Estimated by a model fitted to DFT

| Compound | Method | Remark | Work of separation [J/m²] |
|---|---|---|---|
| cubic Si (111)/proustite Ag₃AsS₃ (11-20) | surrogate r2SCAN+rVV10 | - | 1.8 |
| Im-3m K(100) on R-3m Bi2Se3(0001) | surrogate r2SCAN+rVV10 | this method failed a lab check: work of separation | 0.8 |
| trigonal CaZn₂P₂ (10-11)/rhombohedral NaErS₂ (10-11) | surrogate r2SCAN+rVV10 | - | 0.7 |
| Fd-3m HfW2(110) on P63/mmc Ti3AlC2(0001) | surrogate r2SCAN+rVV10 | - | 4.5 |
| rhombohedral Ti₂O₃ (01-12)/hexagonal WC (10-10) | surrogate r2SCAN+rVV10 | - | 3 |
| orthorhombic Pd₃S (001)/tetragonal NbPd₃ (101) | surrogate r2SCAN+rVV10 | - | 4.6 |
| face-centered cubic Rh (110)/TiSi₂ (021) (Cmcm) | surrogate r2SCAN+rVV10 | - | 5.4 |
| face-centered cubic Pd (110)/orthorhombic Ru₅Si₃ (010) | surrogate r2SCAN+rVV10 | - | 4.2 |
| cubic TmAu (110)/trigonal La₂O₂S (0001) | surrogate r2SCAN+rVV10 | this method failed a lab check: work of separation | 1.4 |
| TaN (10-10) (P-6m2)/tetragonal Ni₃P (100) | surrogate r2SCAN+rVV10 | - | 2.1 |
| cubic Mo₃Ge (111)/trigonal TiSe₂ (0001) | surrogate r2SCAN+rVV10 | - | 2.1 |
| Pm-3m TbHg(110) on Pm-3m ThRh3(111) | surrogate r2SCAN+rVV10 | - | 3.1 |
| 413 MAX phase AlTi₄N₃ (0001)/face-centered cubic Al (111) | surrogate r2SCAN+rVV10 | - | 4 |
| cubic LuMg (100)/hexagonal TaB₂ (0001) | surrogate r2SCAN+rVV10 | - | 4.6 |
| P63/mmc Hf(10-11) on I4/mmm NbPd3(001) | surrogate r2SCAN+rVV10 | - | 4.8 |
| orthorhombic OsP₂ (010)/trigonal AlPO₄ (0001) | surrogate r2SCAN+rVV10 | - | 1.2 |